Surrogate-model predictions

beta-Ga2O3 (space group C2/m), La on Ga's site next to interstitial N / ML-predicted DFT-HSE06 / association energy (energy released on pairing) for La_Ga[0] + N_i[−1] → (La_Ga–N_i)[−1] 0.36 eV
θ-alumina, Ta interstitial migration, net charge +4 / ML-predicted DFT-r2SCAN / migration barrier 1.91 eV
4H-silicon carbide, In interstitial migration, singly positive / ML-estimated DFT-r2SCAN / migration barrier 2.03 eV
zircon-type ZrSiO4, Ag-Ti pair (Ag_Zr–Ti_Zr) / ML-estimated DFT-HSE06 / association energy (energy released on pairing) for Ag_Zr[−3] + Ti_Zr[0] → (Ag_Zr–Ti_Zr)[−3] 0.27 eV
zinc-blende gallium antimonide (space group F-43m, No. 216), Zn-F pair (Zn_Ga–F_i) / ML-predicted DFT-HSE06 (remark: shallow levels aren't counted) / (−2/0) CTL above the VBM 0.36 eV
wurtzite aluminum nitride, Sb interstitial migration, singly positive / ML-predicted DFT-r2SCAN / migration barrier 1.19 eV
diamond cubic silicon, complex formed by Sn on a lattice site and a vanadium interstitial defect / estimated DFT-HSE06 (remark: shallow levels aren't counted) / (+1/+2) CTL above the VBM 0.4 eV
monoclinic hafnium oxide (space group P21/c, No. 14), Fe-N pair (Fe_Hf–N_O) / ML-DFT-HSE06 / association energy (energy released on pairing) for Fermi level at the host's own trapped hole's level 0.64 eV